Output of a DFT surrogate for real and hypothetical materials (not simulated directly).

Formula & Space group & Functional & Shear modulus G [GPa] \\
\hline
Pb4BTe5 & I4/mmm & ML-r2SCAN+rVV10 & 19.2 \\
LaMg2VN4 & Pmn2_1 & ML-r²SCAN & 45.1 \\
Sr3BeSiSnS7 & P6_3 & ML-r2SCAN+rVV10 & 24.9 \\
MgBeBNbN4 & Pc & ML-r²SCAN & 94 \\
TiNi4Be8 & I4/mmm & ML-r²SCAN & 111 \\
FeZn4C & F-43m & ML-r²SCAN & 70 \\
K2In10Ge3Te19 & C2 & ML-r2SCAN+rVV10 & 9.5 \\
Ba2YIn2Bi4 & C2/m & ML-r2SCAN+rVV10 & 15.6 \\
Ti3C5 & P4/nmm & ML-r²SCAN & 139 \\
Ru15IrGa16 & Fm-3m & ML-r²SCAN & 104 \\
Sc3RhB7 & P6_3/mmc & ML-r²SCAN & 182 \\
Zr6ThSb2 & P-62m & ML-r²SCAN & 44.2 \\
ZnPd2Cu2 & C2/m & ML-r²SCAN & 48.7 \\
ScTa4TiFe3C3 & P-421m & ML-r²SCAN & 120 \\
AlInAs4Se8 & R-3m & ML-r2SCAN+rVV10 & 19.4 \\
Li3Re2H29C10O16 & P-1 & ML-r2SCAN+rVV10 & 8.8 \\